Estimated by a model fitted to DFT

| compound | theory | work of interfacial separation [J/m²] |
|---|---|---|
| P-3m1 Ge2As2Te5(0001) on F-43m ZnSe(111)A | ML-r²SCAN+rVV10 | 0.31 |